ML estimates for real and hypothetical materials (not calculations):

crystal  space group  theory  electron effective mass [m_e]
C13H12Br2N4OZn  P-1  ML-r2SCAN+rVV10  6.8
KLa2SbO6  C2/m  ML-r2SCAN meta-GGA  0.66
B6HfMgO18Sr6  R-3  ML-r2SCAN meta-GGA  1.88
CaSn(CO3)2  P63mc  ML-r2SCAN+rVV10  1.45
C6Ga3MnN6Rb  C2/c  ML-r2SCAN meta-GGA  1.78
NaBr·2H2O  P21/c  ML-r2SCAN+rVV10  0.44
F3FrMn  Imma  ML-r2SCAN+U  0.41
CsGeLaS3  P21/m  ML-r2SCAN+rVV10  0.57
ZnGe(PO4)2  P3221  ML-r2SCAN+rVV10  0.56
Y8Sb3Pd2O22  R32  ML-r2SCAN meta-GGA  11.6
As2C16O24Sc15Sr15V3  R-3m  ML-r2SCAN+U  1.39
CaDy2O6Sr  Pmc21  ML-r2SCAN+U  1.76
CH3I  Pnma  ML-r2SCAN+rVV10  1.07
K2Li2HfSe4  P-1  ML-r2SCAN+rVV10  1.05
RbNaCu2I4  I222  ML-r2SCAN+rVV10  0.60
Ag4BrClF2  Cmce  ML-r2SCAN meta-GGA  0.34
NH4Ga(C2O4)(SO4)·H2O  P21/c  ML-r2SCAN+rVV10  5.8
C2H2Cl2N2PbTe2  P212121  ML-r2SCAN+rVV10  2.04
C26F19N3O6  C2  ML-r2SCAN+rVV10  8.5
AgAs2GaK2  Cmce  ML-r2SCAN meta-GGA  0.148
AgHg2InS4  Cm  ML-r2SCAN meta-GGA  0.089
Ba2MgSe5Zr  Cmc21  ML-r2SCAN+rVV10  0.59
Al2TeO6  P21/c  ML-r2SCAN meta-GGA  0.52
Ba5Sb2Si  Pnma  ML-r2SCAN+rVV10  0.81